Machine-learning estimates, not calculations

1. beta-gallia (#12), nitrogen–carbon defect pair (N_O–C_i): estimated HSE06 pairing energy for N_O′ + C_i^{•} -> (N_O-C_i)^{×} (positive if bound) 1.17 eV
2. zircon (ZrSiO4), scandium–titanium defect pair (Sc_Zr–Ti_Zr): ML-estimated HSE06 pairing energy for Sc_Zr′ + Ti_Zr^{×} -> (Sc_Zr-Ti_Zr)′ (positive if bound) 0.05 eV
3. zinc-blende AlAs (F-43m), P on As's site next to a vacancy of As: estimated HSE06 pairing energy for P_As^{×} + V_As^{•••} -> (P_As-V_As)^{•••} (positive if bound) 0.03 eV
4. C-type scandium(III) oxide, carbon–copper defect pair (C_O–Cu_Sc): surrogate HSE06 pairing energy for C_O^{•••••} + Cu_Sc′ -> (C_O-Cu_Sc)^{••••} (positive if bound) 4.28 eV
5. germanium, hydrogen–lithium defect pair (H_i–Li_i): estimated HSE06 pairing energy for neutral defects (positive if bound) 1.44 eV
6. indium gallium zinc oxide (#10), tin–zinc defect pair (Sn_Ga–Zn_In), ordered alloy: ML-estimated HSE06 pairing energy for Fermi energy at the valence band edge (positive if bound) -0.04 eV
7. bixbyite In2O3 (Ia-3), Ba on In's site next to interstitial N: ML-HSE06 pairing energy for Ba_In^{×} + N_i^{••} -> (Ba_In-N_i)^{••} (positive if bound) 1.31 eV
8. cassiterite (tin(IV) oxide), magnesium–niobium defect pair (Mg_Sn–Nb_Sn): ML-predicted HSE06 pairing energy for Mg_Sn^{×} + Nb_Sn^{•} -> (Mg_Sn-Nb_Sn)^{•} (positive if bound) 0.58 eV
9. aluminium nitride, carbon–manganese defect pair (C_N–Mn_i): surrogate HSE06 pairing energy for C_N′ + Mn_i^{•} -> (C_N-Mn_i)^{×} (positive if bound) 1.51 eV
10. alpha-tin(II) oxide (#129), cadmium–hafnium defect pair (Cd_Sn–Hf_Sn): estimated HSE06 pairing energy for Fermi energy at the conduction band edge (positive if bound) 0.1 eV
11. wurtzite GaN (P63mc), As on Ga's site next to Y on Ga's site: ML-predicted HSE06 pairing energy for neutral defects (positive if bound) 0.34 eV
12. α-aluminium oxide (#167), silicon–tin defect pair (Si_Al–Sn_Al): ML-estimated HSE06 pairing energy for Si_Al^{•} + Sn_Al′ -> (Si_Al-Sn_Al)^{×} (positive if bound) 0.69 eV
13. alpha-quartz silicon(IV) oxide, nitrogen–antimony defect pair (N_O–Sb_Si): ML-predicted HSE06 pairing energy for N_O′ + Sb_Si^{•} -> (N_O-Sb_Si)^{×} (positive if bound) 2.6 eV
14. zincblende carborundum, gallium–tellurium defect pair (Ga_C–Te_Si): ML-HSE06 pairing energy for neutral defects (positive if bound) 2.6 eV
15. hexagonal La2O3 (P-3m1), Fe on La's site next to interstitial O: surrogate HSE06 pairing energy for neutral defects (positive if bound) 0.25 eV
16. rutile germanium oxide, boron–antimony defect pair (B_Ge–Sb_Ge): ML-predicted HSE06 pairing energy for B_Ge^{×} + Sb_Ge^{•} -> (B_Ge-Sb_Ge)^{•} (positive if bound) 0.3 eV
17. elemental silicon, beryllium–gallium defect pair (Be_Si–Ga_Si): surrogate HSE06 pairing energy for Be_Si′′ + Ga_Si′ -> (Be_Si-Ga_Si)′′′ (positive if bound) -1.13 eV
18. magnesium monoxide, barium–chlorine defect pair (Ba_Mg–Cl_O): surrogate HSE06 pairing energy for Ba_Mg^{×} + Cl_O^{•} -> (Ba_Mg-Cl_O)^{•} (positive if bound) 0.29 eV
19. monoclinic zirconium oxide (#14), boron–oxygen defect pair (B_Zr–O_i): estimated HSE06 pairing energy for B_Zr′ + O_i′′ -> (B_Zr-O_i)′′′ (positive if bound) 0.41 eV
20. molybdenite (molybdenum(IV) sulfide) (#194), chlorine–molybdenum defect pair (Cl_S–Mo_i): ML-estimated HSE06 pairing energy for Fermi energy at mid-gap (positive if bound) 0.31 eV
21. gallium monoarsenide, antimony–selenium defect pair (Sb_Ga–Se_As): estimated HSE06 pairing energy for Sb_Ga^{••} + Se_As^{•} -> (Sb_Ga-Se_As)^{•••} (positive if bound) -0.97 eV
22. zincblende SiGe, pair made of a tin substitutional on silicon and a vanadium substitutional on germanium, ordered alloy: ML-predicted HSE06 pairing energy for neutral defects (positive if bound) 0.32 eV
23. sinoite (disilicon dinitride oxide), phosphorus–sulfur defect pair (P_O–S_O): ML-predicted HSE06 pairing energy for P_O′ + S_O^{×} -> (P_O-S_O)′ (positive if bound) 0.16 eV
24. beta-trisilicon tetranitride (#176), lithium–oxygen defect pair (Li_Si–O_N): ML-predicted HSE06 pairing energy for Li_Si′′ + O_N^{•} -> (Li_Si-O_N)′ (positive if bound) 2.72 eV